| Crystal | Functional | Remark | Work of adhesion [J/m²] |
|---|---|---|---|
| bilayer VFe2Te3 | ML-r2SCAN+rVV10 | this method failed a lab check | 0.33 |